Q: What does ML-r2SCAN meta-GGA give for the (111) surface of Ba14Na8CaPd (P4mm)?
A: The electron work function is 2.41 eV.